Surrogate-model predictions

Q: What does estimated HSE06 give for Lu replacing an In atom paired with a V_O vacancy in bixbyite In2O3?
A: The complex binding energy with E_F at mid-gap is -0.15 eV.

Task: estimate the ML-estimated hybrid DFT (HSE06) result for the vanadium interstitial complexed with a substitutional palladium impurity in Si.
Answer: binding energy of the complex (energy released on pairing) for Pd_Si^- + vanadium_i^+ → (Pd_Si–vanadium_i)^0 1.47 eV

Q: What does ML-HSE06 give for Fe substituting for Ti paired with a single B atom replacing Ti at nearest-neighbour distance in anatase TiO2?
A: The neutral-state association energy is 0.6 eV.

Task: estimate the surrogate HSE06 result for interstitial oxygen beside an As_Si substitution in zircon-type ZrSiO4.
Answer: binding energy (Fermi level at mid-gap) 1.09 eV

Q: What does ML-HSE06 give for a nearest-neighbor pair of Cd substituting for Zr and C substituting for O in monoclinic ZrO2?
A: The binding energy (positive if they attract) (Fermi level at the conduction band's bottom) is -0.82 eV.

Task: estimate the ML-estimated HSE06 result for a complex of a lanthanum atom occupying a gallium site and substitutional silicon on the oxygen sublattice in β-Ga2O3.
Answer: binding energy (positive if they attract) (between neutral defects) 0.07 eV

Task: estimate the estimated HSE06 result for interstitial H beside a Mn_Sn substitution in rutile SnO2.
Answer: complex binding energy for total charge +3 -0.56 eV

Q: What does ML-HSE06 give for the first-neighbour pair formed by the Sr-on-Al substitution and a single Ga atom replacing Al in theta-Al2O3?
A: The defect-pair binding energy for Ga_Al(0) + Sr_Al(-1) → Ga_Al–Sr_Al(-1) is 0 eV.

Q: What does ML-HSE06 give for a complex of F replacing a N atom and interstitial Li in wurtzite GaN?
A: The equilibrium binding energy at the conduction band's bottom is 0.44 eV.

Task: estimate the ML-predicted HSE06 result for the first-neighbour pair formed by the Si-on-W substitution and the N-on-S substitution in bulk 2H-WS2.
Answer: energy gain upon N_S(-1) + Si_W(-2) → N_S–Si_W(-3) -1.07 eV

Q: What does surrogate HSE06 give for Sc on Hf's site next to W on Hf's site in polar orthorhombic HfO2?
A: The binding energy for all-neutral constituents is 3 eV.

Q: What does ML-predicted HSE06 give for As on N's site next to Ge on Al's site in wurtzite AlN?
A: The stabilization energy of the pair in As_N(0) + Ge_Al(-1) → As_N–Ge_Al(-1) is 0.9 eV.

Q: What does estimated HSE06 give for an empty Zn lattice site immediately neighbouring the Na_Ga substitutional defect in InGaZnO4 (P2/m) (an ordered alloy)?
A: The binding energy for E_F pinned at mid-gap is 0.65 eV.

Q: What does ML-HSE06 give for a nearest-neighbor pair of a magnesium vacancy and selenium replacing an oxygen atom in B1 MgO?
A: The pair binding energy (Se_O(+1) + v_Mg(0) → Se_O–v_Mg(+1)) is 4.55 eV.

Q: What does ML-predicted HSE06 give for F occupying one C site paired with an interstitial Li atom at nearest-neighbour distance in 4H-SiC (P63mc)?
A: The charge-neutral pair binding energy is 2.32 eV.

Task: estimate the ML-HSE06 result for Li at an interstitial site in the first coordination shell of C at an interstitial site in zinc-blende GaAs (F-43m).
Answer: complex binding energy with E_F at the valence band's top 0.18 eV

Q: What does estimated HSE06 give for the nearest-neighbour configuration of the C_Si substitutional defect and Al occupying one Si site in HfSiO4 (I41/amd)?
A: The energy released by the reaction Al_Si(0) + C_Si(+2) → Al_Si–C_Si(+2) is 0.5 eV.

Q: What does estimated HSE06 give for one Ga atom in place of a host Zn atom next to an interstitial Cu atom in wurtzite ZnO?
A: The binding energy (positive if they attract) (Ga_Zn(+1) + Cu_i(+2) → Ga_Zn–Cu_i(+3)) is -1.12 eV.

Task: estimate the ML-predicted HSE06 result for the As_N-O_i pair in β-Si3N4 (P63/m).
Answer: pair binding energy at total charge -2 0.65 eV

Task: estimate the ML-predicted HSE06 result for interstitial C next to interstitial Li in α-quartz SiO2.
Answer: binding energy (positive if they attract) (between neutral defects) 3.95 eV

Q: What does ML-predicted HSE06 give for one Y atom in place of a host Ge atom directly beside Li occupying one Ge site in quartz-type GeO2?
A: The binding energy of the -3 complex is -0.22 eV.

Task: estimate the ML-HSE06 result for the H interstitial as a nearest neighbour of a single Zn atom replacing C in C (Fd-3m).
Answer: energy lowering upon pairing, Zn_C(-1) + H_i(0) → Zn_C–H_i(-1) 3.47 eV

Task: estimate the surrogate HSE06 result for a nearest-neighbor pair of interstitial Mn and As in place of one Si atom in SiGe, ordered as zinc blende (the real alloy is random).
Answer: binding energy (attraction positive) for As_Si(+1) + Mn_i(+1) → As_Si–Mn_i(+2) -0.23 eV

Q: What does ML-HSE06 give for a nearest-neighbor pair of a F_i interstitial and Y at a Mo site in 2H-MoS2?
A: The pair binding energy (Y_Mo(-1) + F_i(-1) + h⁺ → Y_Mo–F_i(-1)) is 0.54 eV.

Q: What does surrogate HSE06 give for S substituting for As and the Fe_i defect side by side in cubic BAs (F-43m)?
A: The fixed-charge binding energy (q = +2) is -0.39 eV.

Task: estimate the surrogate HSE06 result for substitutional Sc on the Y site and In occupying one Y site side by side in cubic Y2O3 (Ia-3).
Answer: complex binding energy, In_Y(0) + Sc_Y(0) → In_Y–Sc_Y(0) 0.08 eV

Q: What does ML-predicted HSE06 give for the 1NN complex of substitutional Al on the Ge site with N at an interstitial site in germanium?
A: The energy gain upon Al_Ge(-1) + N_i(0) → Al_Ge–N_i(-1) is 0.61 eV.

Q: What does ML-predicted HSE06 give for one F atom in an interstitial position as a nearest neighbour of the Sn_Si substitutional defect in orthorhombic Si2N2O?
A: The binding energy in the neutral charge state is 0.62 eV.

Task: estimate the ML-predicted HSE06 result for a vacancy left by a missing P atom and Re on the In sublattice on neighbouring sites in zinc-blende InP (F-43m).
Answer: fixed-charge binding energy for Re_In(+2) + v_P(+1) → Re_In–v_P(+3) -0.39 eV

Q: What does ML-HSE06 give for In on Hf's site next to Ti on Hf's site in Hf0.5Zr0.5O2 in hafnia's polar orthorhombic form, with Hf and Zr in alternate (001) planes?
A: The binding energy of the -3 complex is -0.24 eV.